| compound | symmetry | case | method | remark | result |
|---|---|---|---|---|---|
| Sn19 Sr4 Zn4 | I-43m, #217 | - | ML-r²SCAN, quasi-harmonic to first order | - | r2SCAN-calculated average linear thermal expansivity at T = 300 K 16 ×10⁻⁶ K⁻¹ |
| Rh2Sn/GaSb(001) Schottky contact | - | - | ML-r²SCAN with HSE06 band edges | this method failed a lab check | Schottky barrier height for electrons 0.4 eV |
| amorphous Zr72Y22Hf6 | - | - | ML-r2SCAN meta-GGA | a learned potential made the glass | energy of formation ΔEf 0.2 eV atom⁻¹ |
| C5H4BrNO3 | Pna21 | - | ML-r2SCAN meta-GGA | - | bulk elastic modulus 12 GPa |
| Mo4 O9 Sc2 | R3c, #161 | - | ML-r²SCAN+U | - | formation energy -2.6 eV atom⁻¹ |
| Cu2CdSiS4 | Pmn21 | - | ML-r²SCANh | - | clamped-ion dielectric permittivity ε(∞) 6.1 |
| Cd1 Te2 | P4_2/mmc, #131 | temperature: 300 | ML-r2SCAN meta-GGA | - | κL (avg., isotopically pure, 300 K, r2SCAN-BTE) 1.0 W/m-K |
| Br6 Cd1 Pa1 | C2/m, #12 | - | ML-HSE06 hybrid DFT | - | clamped-ion dielectric permittivity ε(∞) 3.6 |
| B6 H3 Lu1 O12 | P-1, #2 | - | ML-HSE06 hybrid DFT | - | clamped-ion dielectric permittivity ε(∞) 2.5 |
| Co2 Nb4 O14 Si1 | C2/c, #15 | - | ML-r²SCAN+U | without LO-TO splitting | highest optical phonon frequency at Γ 946 1/cm |
| Ba1 O4 Ra1 | C2/m, #12 | - | ML-r2SCAN meta-GGA | - | r2SCAN-calculated ε_inf 3.5 |
| Cd1 H5 K1 Rb2 | I4/mcm, #140 | - | ML-r2SCAN meta-GGA | - | electron effective mass m* 0.7 m₀ |
| GaTaSi2O8 | I-4m2 | - | ML-r2SCAN meta-GGA | without LO-TO splitting | highest optical phonon frequency at Γ 1043 1/cm |
| N1 O3 Si1 Ta1(100) | Ima2, #46 | - | ML-r2SCAN meta-GGA | - | ionization potential (IP) 7.2 eV |
| As1 Ni1 P1 Si1 | I2_12_12_1, #24 | - | ML-r²SCAN+rVV10 | without LO-TO splitting | highest optical phonon frequency at Γ 468 1/cm |
| Be1 Cd1 O2 | Pna2_1, #33 | at 300 K | ML-r2SCAN meta-GGA | - | κL (isotopically pure) 8 W/m-K |
| glassy La2O3–Al2O3–B2O3 (46 mol% La2O3, 46 mol% Al2O3, 8 mol% B2O3) | - | - | ML-r²SCAN+rVV10 | a learned potential made the glass | energy of formation ΔEf -3.4 eV atom⁻¹ |
| glassy Ga8Ge7Si12Te73 (at.%) | - | - | an ML model of a learned potential | - | mass density 5.0 g/cm³ |
| Al1 Cd1 H1 O3 | P2/m, #10 | - | ML-r2SCAN meta-GGA | - | hole effective mass mh* 2.2 m₀ |
| R-3c Zr3O(10-11) on Pm-3m Po(110) | - | - | ML-r²SCAN+rVV10 | this method failed a lab check | work of separation W_sep 2.9 J m⁻² |
| Mn | Im-3m | dilute Zr solute | ML-r2SCAN meta-GGA | - | impurity solution energy relative to its pure element 0.3 eV |
| YSn3/H-terminated diamond(001) Schottky contact | - | - | ML-r²SCAN with HSE06 band edges | this method failed a lab check | Schottky barrier height for electrons 4.6 eV |
| SiGe (Ge fraction 0.53125)/SiGe (Ge fraction 0.46875) heterostructure on a (001) Si substrate | - | - | ML-HSE06 + spin-orbit coupling | this method failed a lab check | conduction band step from the first layer to the second layer 0.0 eV |
| glassy Ge0.9Al0.1O1.81N0.1 | - | - | ML-r2SCAN meta-GGA | a learned potential made the glass | per-atom formation energy -2.1 eV atom⁻¹ |